Approximate values: calculated results with some random noise added.

Density functional theory with approximate hybrid DFT (HSE06) puts the binding energy (positive if they attract) (between neutral defects) for the lithium-vacancy pair (Li_i–V_Si) in alpha-quartz silica (remark: the host may rearrange around v_Si–Li_i(0)) at about 4.88 eV.
The approximate hybrid DFT (HSE06) data give the binding energy (positive if they attract) (between neutral defects) for Al on Hf's site next to Sn on Hf's site in monoclinic HfO2 (P21/c) as 0.25 eV.
In approximate hybrid DFT (HSE06), the binding energy (positive if they attract) (between neutral defects) associated with the nitrogen-calcium pair (NO–CaZr) in monoclinic zirconia (P2_1/c) (remark: the host may rearrange around Ca_Zr–N_O(0); the host may rearrange around Ca_Zr(0)) is 3.47 eV.
Result for P on Si's site next to P on Si's site in Si2N2O (Cmc21), approximate hybrid DFT (HSE06) level, binding energy (positive if they attract) (between neutral defects): 3.33 eV.
Approximate hybrid DFT (HSE06) | a phosphorus–indium divacancy (VP–VIn) in cubic indium phosphide (F-43m) (remark: v_In(0) can rearrange into a lower defect; the host may rearrange around v_In(0); v_In can rearrange into a lower defect) | binding energy (positive if they attract) (between neutral defects) | about 2.29 eV
We report the approximate hybrid DFT (HSE06) binding energy (positive if they attract) (between neutral defects) for the germanium-aluminum pair (GeSi–AlSi) in alpha-quartz silica (P3_221) as -0.17 eV.
Question: For S on O's site next to interstitial N in monoclinic HfO2 (P21/c) (remark: S_O–N_i(0) can rearrange into a lower defect; S_O–N_i can rearrange into a lower defect; N_i can rearrange into a lower defect; a level of S_O–N_i may be missing), what is the binding energy (positive if they attract) (between neutral defects) in approximate hybrid DFT (HSE06)? Answer: 0.37 eV.
In the approximate hybrid DFT (HSE06) description of the yttrium-nitrogen pair (YHf–NO) in hafnium silicate (HfSiO4) (I4_1/amd), the binding energy (positive if they attract) (between neutral defects) is about 1.6 eV.
The short answer is that the approximate hybrid DFT (HSE06) binding energy (positive if they attract) (between neutral defects) for the tin-copper pair (SnZn–CuZn) in wurtzite zinc oxide (P6_3mc) is 0.80 eV.
Approximate hybrid DFT (HSE06) binding energy (positive if they attract) (between neutral defects) for Ge on Si's site next to Ge on Si's site in diamond cubic Si (Fd-3m): -0.80 eV.
For a system consisting of S on O's site next to interstitial K in alpha-quartz SiO2 (P3221) (remark: the host may rearrange around S_O–K_i(0)), the approximate hybrid DFT (HSE06) binding energy (positive if they attract) (between neutral defects) is 0.93 eV.
For the yttrium-magnesium pair (YAl–MgAl) in corundum (alumina), the binding energy (positive if they attract) (between neutral defects) at the approximate hybrid DFT (HSE06) level of theory is about 0.58 eV.
